These calculated values have been blurred a little, so none is exact.

The binding energy (neutral pair from neutral constituents, positive if bound) for Ca on Al's site next to O on N's site in wurtzite AlN (P63mc), according to approximate DFT-HSE06, is about 5.87 eV.
For a system consisting of B on Si's site next to a vacancy of O in alpha-quartz SiO2 (P3221), the approximate DFT-HSE06 binding energy (neutral pair from neutral constituents, positive if bound) is about 3.36 eV.
For the binding energy (neutral pair from neutral constituents, positive if bound) of a nearest-neighbor V_{Ge}–Hf_{Ge} pair in hexagonal GeO2 (remark: v_Ge can rearrange into a lower defect), approximate DFT-HSE06 yields about 2.1 eV.
System: a nearest-neighbor N_{B}–Al_{B} pair in h-BN; functional: approximate DFT-HSE06; binding energy (neutral pair from neutral constituents, positive if bound): 0.8 eV.
Applied to a nearest-neighbor Sr_{La}–F_{O} pair in hexagonal La2O3 (P-3m1) (remark: a level of F_O(0) may be missing), approximate DFT-HSE06 gives the binding energy (neutral pair from neutral constituents, positive if bound) as about 4.30 eV.
Going by approximate DFT-HSE06, the binding energy (neutral pair from neutral constituents, positive if bound) for a nearest-neighbor O_{i}–Zr_{Y} pair in cubic Y2O3 should be about 3.2 eV.
For a nearest-neighbor V_{In}–N_{O} pair in InGaZnO4 (P2/m, an ordered alloy) (remark: the host may rearrange around v_In(0)), the binding energy (neutral pair from neutral constituents, positive if bound) at the approximate DFT-HSE06 level of theory is about 3.18 eV.
Our approximate DFT-HSE06 estimate of the binding energy (neutral pair from neutral constituents, positive if bound) for a nearest-neighbor Ge_{Ga}–C_{O} pair in monoclinic Ga2O3 is about 2.1 eV.
In the case of a nearest-neighbor F_{O}–C_{Al} pair in α-Al2O3 (R-3c) (remark: C_Al–F_O can rearrange into a lower defect), the binding energy (neutral pair from neutral constituents, positive if bound) from approximate DFT-HSE06 is 4.4 eV.
For a system consisting of a nearest-neighbor Y_{Hf}–Si_{Hf} pair in o-HfO2 (Pca21), the approximate DFT-HSE06 binding energy (neutral pair from neutral constituents, positive if bound) is about 0.6 eV.
When a nearest-neighbor H_{i}–Zr_{Ga} pair in monoclinic Ga2O3 is treated with approximate DFT-HSE06, the binding energy (neutral pair from neutral constituents, positive if bound) is about 0.81 eV.
With the approximate DFT-HSE06 functional, the binding energy (neutral pair from neutral constituents, positive if bound) for a nearest-neighbor N_{O}–Mg_{Ti} pair in anatase TiO2 (I41/amd) works out to 2.25 eV.
For the binding energy (neutral pair from neutral constituents, positive if bound) of C on Ge's site next to Sn on Ge's site in diamond-cubic Ge (Fd-3m), approximate DFT-HSE06 yields about -0.02 eV.
Going by approximate DFT-HSE06, the binding energy (neutral pair from neutral constituents, positive if bound) for a nearest-neighbor V_{Si}–P_{Si} pair in zircon (ZrSiO4) (remark: P_Si–v_Si can rearrange into a lower defect; v_Si(0) can rearrange into a lower defect; the host may rearrange around v_Si(0); v_Si can rearrange into a lower defect) should be about 3.9 eV.
